Estimated by a model fitted to DFT

compound, space group, system, theory, result
litharge-type SnO, -, F_i interstitial beside a Na atom occupying a Sn site, ML-estimated HSE06, Fermi-level-dependent binding energy at the conduction band's bottom 0.29 eV
zinc-blende GaAs, -, O on As's site next to W on Ga's site, estimated HSE06, binding energy of the complex formed via O_As(+1) + W_Ga(0) → O_As–W_Ga(+1) 1.12 eV
"crystalline InGaZnO4, with Ga and Zn ordered in rows", -, Na at a site normally held by Zn next to O on the Zn sublattice, ML-estimated HSE06, binding energy of the pair in charge state 0 1.02 eV
β-Ga2O3, C2/m, Re_Ga substitutional defect paired with a single Ga vacancy at nearest-neighbour distance, ML-predicted HSE06, binding energy (positive if they attract) (Re_Ga(+3) + v_Ga(-1) → Re_Ga–v_Ga(+2)) 2.48 eV
4H-SiC, -, Cl-on-C substitution adjacent to one Cl atom in place of a host C atom, ML-estimated HSE06, binding energy (positive if they attract) (Cl_C(+2) + Cl_C(+2) → Cl_C–Cl_C(+4)) -0.75 eV
rock-salt MgO, -, Hf atom occupying a Mg site next to a K_i interstitial, ML-estimated HSE06, binding energy of the neutral pair 0.51 eV
monoclinic ZrO2, P21/c, interstitial Mn beside a F interstitial, ML-predicted HSE06, fixed-charge binding energy (q = 0) 0.57 eV
zinc-blende CdTe, -, Be_Cd-Ta_Cd pair, ML-estimated HSE06, binding energy (positive if they attract) (Fermi level at the valence band's top) 0.05 eV
monoclinic HfO2, -, As_Hf substitution paired with Y substituting for Hf, surrogate HSE06, charge-conserving binding energy for As_Hf(-3) + Y_Hf(-1) → As_Hf–Y_Hf(-4) -0.44 eV
bulk hexagonal BN, -, P_B-Zn_B complex, estimated HSE06, Fermi-level-dependent binding energy at the valence band's top 0.48 eV
α-Al2O3, -, Ge on Al's site next to interstitial N, ML-predicted HSE06, association energy for Ge_Al(-1) + N_i(-1) → Ge_Al–N_i(-2) 0.23 eV
cubic Y2O3, -, Sr-on-Y substitution immediately neighbouring the Al-on-Y substitution, estimated HSE06, neutral complex dissociation energy 0.94 eV
GaN, -, vanadium at an interstitial site complexed with a Ta dopant on a Ga site, ML-estimated DFT-HSE06, pairing energy (> 0 is attractive) for Ta_{Ga}²⁺ + vanadiumᵢ⁺ → (Ta_{Ga}–vanadiumᵢ)³⁺ -0.57 eV
wurtzite ZnO, -, complex of Sb in place of one Zn atom and Sb in place of one Zn atom, estimated HSE06, binding energy of the complex formed via Sb_Zn(+2) + Sb_Zn(+2) → Sb_Zn–Sb_Zn(+4) -1.19 eV
zinc-blende GaSb, -, first-neighbour pair formed by F occupying one Sb site and one Sc atom in place of a host Ga atom, surrogate HSE06, pair binding energy for a Fermi level at the valence band's top 0.68 eV
alpha-quartz SiO2, -, F on O's site next to interstitial O, ML-predicted HSE06, binding energy (positive if they attract) (F_O(+1) + O_i(-1) → F_O–O_i(0)) 3.35 eV
HfZrO4, Pc, "La on the Hf site next to interstitial Mn, an ordered alloy", ML-estimated HSE06, fixed-charge binding energy for La_Hf(-1) + Mn_i(+1) → La_Hf–Mn_i(0) 0.47 eV
hexagonal La2O3, P-3m1, complex of a fluorine atom occupying an oxygen site and tungsten on the lanthanum site, ML-predicted HSE06, neutral binding energy 0.86 eV
zinc-blende ZnSe, -, Sb occupying one Zn site with one As atom in place of a host Zn atom as its nearest neighbour, ML-HSE06, binding energy evaluated at the conduction band's bottom 0.01 eV
diamond cubic Si, -, single Co interstitial and the P-on-Si substitution on neighbouring sites, surrogate HSE06, binding energy for all-neutral constituents 0.24 eV
rutile TiO2, P42/mnm, Ga_Ti-Te_O pair, ML-HSE06, charge-conserving binding energy for Ga_Ti(-1) + Te_O(+6) → Ga_Ti–Te_O(+5) 1 eV
HfSiO4, I41/amd, Al at a Hf site next to substitutional Al on the Hf sublattice, surrogate HSE06, energy gain upon Al_Hf(0) + Al_Hf(0) → Al_Hf–Al_Hf(0) 1.2 eV
wurtzite AlN, -, nearest-neighbor pair of a Zr_Al substitution and Ta substituting for Al, ML-estimated HSE06, binding energy associated with Ta_Al(-1) + Zr_Al(-1) → Ta_Al–Zr_Al(-2) 1.49 eV
diamond, -, first-neighbour pair formed by Re at a site normally held by C and the C_i defect, estimated HSE06, binding energy (positive if they attract) (Re_C(+1) + C_i(0) → Re_C–C_i(+1)) 5.14 eV
bulk 2H-WS2, -, complex of substitutional S on the W sublattice and a Cu atom at an interstitial site, ML-predicted HSE06, binding energy of the neutral pair 1.34 eV
zinc-blende InP, F-43m, Hf occupying one In site as a nearest neighbour of the Na_In substitutional defect, surrogate HSE06, equilibrium binding energy at the conduction band's bottom 0.65 eV
bulk 2H-MoS2, -, complex of a C atom occupying a S site and Sc in place of one Mo atom, ML-estimated HSE06, equilibrium binding energy at the conduction band's bottom -0.5 eV
bixbyite In2O3, Ia-3, first-neighbour pair formed by Sc at a site normally held by In and an interstitial Cu atom, ML-estimated HSE06, complex binding energy with E_F at mid-gap 0.32 eV
rutile SnO2, -, C on O's site next to Mg on Sn's site, estimated HSE06, complex binding energy with E_F at the valence band's top 2.91 eV
"SiGe, ordered as zinc blende (the real alloy is random)", -, single Pt atom replacing Ge paired with a single H interstitial at nearest-neighbour distance, ML-estimated HSE06, binding energy (positive if they attract) (Pt_Ge(-1) + H_i(-1) → Pt_Ge–H_i(-2)) 0.61 eV
2H-WSe2, P63/mmc, 1NN complex of substitutional Na on the W site with a single K atom replacing W, surrogate HSE06, "energy lowering upon pairing, K_W(0) + Na_W(-1) → K_W–Na_W(-1) 2.53 eV"